A fitted model's guesses for materials that may not exist

- La<sub>4</sub>O<sub>4</sub>(PO<sub>4</sub>)Cl (Pmn2<sub>1</sub>): ML-DFT (r2SCAN) ε<sub>∞</sub> 3.7
- CaHgSe<sub>2</sub> (I-42d): ML-HSEsol ε<sub>∞</sub> 5.5
- monoclinic ZnAl<sub>4</sub>BeGeS<sub>6</sub> (P2<sub>1</sub>): ML-hybrid DFT (HSE06) ε<sub>∞</sub> 5.7
- Er2Si2O7 (P21/c): ML-DFT (r2SCAN) ε<sub>∞</sub> 3.1